Estimated by a model fitted to DFT

Formula	Symmetry	Case	Functional	Diffusion barrier [eV]
HfO2	P21/c	C hopping via vacancies, monoclinic, on O's site, paired with a vacancy of O, charge +2	ML-predicted r2SCAN	2.36